Compound; Theory; Remark; Result
(SiO2)0.742(La2O3)0.214(Ta2O5)0.044 glass; ML-r2SCAN; a learned potential made the glass; estimated bandgap with tail states 4.41 eV
(SrO)0.42(SiO2)0.39(MgO)0.19 glass; ML-HSE06; a learned potential made the glass; estimated bandgap with tail states 5.20 eV
amorphous Sr73Si21Ta6 oxynitride with 12% N; ML-HSE06; a learned potential made the glass; estimated bandgap with tail states 3.58 eV
Ga9Sb15Te76 glass; ML-r2SCAN+D3; a learned potential made the glass; estimated band gap excluding tail states 0.90 eV
Si4Sb10Te56S30 glass; ML-r2SCAN+D3; a learned potential made the glass; estimated band gap excluding tail states 1.06 eV
amorphous Si58Al28Y14 oxynitride with 11% N; ML-r2SCAN; a learned potential made the glass; estimated bandgap with tail states 3.95 eV
amorphous Ta37Si33Y30 oxide; ML-HSE06; a learned potential made the glass; estimated bandgap with tail states 5.10 eV
Ga8Ge22As13Te42Se15 glass; ML-r2SCAN+D3; a learned potential made the glass; estimated band gap excluding tail states 1.11 eV